Output of a DFT surrogate for real and hypothetical materials (not calculations)

[ML-r2SCAN+rVV10] ScPt3(100) on top of LuRh2(110): work function of the film minus that of the substrate = 0.9 eV